However they are worded, all statements below give machine-learned estimates of the named method's results, not calculations or measurements. Some random noise has been added.

Estimated DFT-r2SCAN separation energy per unit area (after relaxation, impurity kept on the side that minimizes the energy) for the silver(001)/wurtzite-structured zinc oxide (10-10) interface after the addition of fluorine at 3.0 atoms per nm² (remark: not checked against measurements): 0.8 J m⁻².
In this work, the interfacial work of separation for the niobium(110)/ilmenite-structured magnesium titanate (10-14) interface with 0.56 ML of nitrogen (remark: not checked against measurements) at the estimated DFT-r2SCAN level is 1.4 J m⁻².
Question: For an overlayer of nickel(001) on zirconia(-111) (baddeleyite type) with 13.5 atoms of chlorine per square nanometre at the buried interface (remark: not checked against measurements), what is the interfacial work of separation in estimated DFT-r2SCAN? Answer: 0.5 J m⁻².
If estimated r2SCAN+rVV10 is used for tungsten(110)/TaN-terminated ε-Fe2N-structured ditantalum nitride (10-11) with hydrogen impurities at 2.8e14 cm⁻² between film and substrate (remark: this method has passed no lab check, and failed one on pairs that react), the resulting film-substrate work of separation (including relaxation, with the impurity remaining on the surface where it is more stable) is 3.48 J m⁻².
We consider the silver interstitial where a-Al0.7Ca0.3O1.35 meets SiGe3(001) (remark: an idealized interface; a learned potential made the glass), for which the estimated DFT-r2SCAN interfacial segregation energy (energy at the preferred interface site, taking the semiconductor interior as zero) is about -1.8 eV.
The estimated DFT-HSE06 prediction for the binding energy (positive if they attract) (between neutral defects) of F on O's site next to F on O's site in monoclinic ZrO2 (P21/c) is 0.3 eV.
For the relaxed work of separation (impurity left on the energetically preferred surface) for the platinum(001)/Li-terminated γ-LiAlO2-structured lithium aluminate (101) interface after the addition of an amount of oxygen equivalent to 0.38 ML (remark: this method failed a lab check: a work of adhesion's change between two substrates), the estimated r2SCAN+rVV10 value is 1.0 J m⁻².
Estimated DFT-HSE06 predicts the Eb for neutral pair from neutral constituents (positive means attraction) for Ga on Ge's site next to interstitial W in zinc-blende SiGe (F-43m, an ordered alloy) to be about 1.41 eV.
The Eb for neutral defects (positive means attraction) that estimated DFT-HSE06 assigns to a chlorine–sulfur defect pair (Cl_O–S_i) in A-lanthanum oxide is 2.72 eV.
The entry for the Br_Ge–Mg_Ge pair in zinc-blende SiGe (ordered mixed crystal) records the estimated DFT-HSE06 binding energy Eb for neutral pair from neutral constituents (energy released on pairing) as 1.9 eV.
Within estimated DFT-HSE06, the binding energy (positive if they attract) (between neutral defects) for Be_Hf–C_O in ferroelectric orthorhombic HfO2 comes to about 3.26 eV.
The estimated DFT-HSE06 prediction for the attachment energy (one extra neutral interstitial joining a neutral cluster, positive if bound) of germanium (Ge) containing gold at an interstitial site attached to a cluster of two Bi substituted next to a vacancy is 2.73 eV.
System: hafnium at an interstitial site at the junction of NiZn and silicon(001) (remark: an idealized interface); functional: estimated DFT-r2SCAN; interface segregation energy (referenced to the dopant inside the semiconductor, negative if the best interface site attracts it): -2.42 eV.
Our estimated DFT-HSE06 estimate of the binding energy (positive if they attract) (between neutral defects) for the Nb$_\text{i}$-Pt$_\text{Si}$ associate in zinc blende Si$_{0.5}$Ge$_{0.5}$ (F-43m, cubic, compositionally ordered alloy) is 2.1 eV.
Within estimated DFT-HSE06, the defect-defect binding energy for ML molybdenum ditelluride containing one carbon atom in place of a host Te atom and a single hafnium adatom as nearest neighbours (remark: all defects neutral) comes to 0.64 eV.
For As_O-Li_i in rhombohedral perovskite LaAlO3, the binding energy (neutral defects, positive = bound) at the estimated DFT-HSE06 level of theory is 3.7 eV.
Checked the estimated DFT-HSE06 total neutral-cluster binding energy for the N2Zn2V cluster in silicon-I and got 8.3 eV.
The estimated r2SCAN+rVV10 result for the relaxed interfacial work of separation of copper(001) on tantalum nitride (110) (rock salt type) with boron at a dose of 4.9e14 cm^-2 trapped beneath the film (remark: this method has passed no lab check, and failed one on pairs that react) is about 3.9 J m⁻².
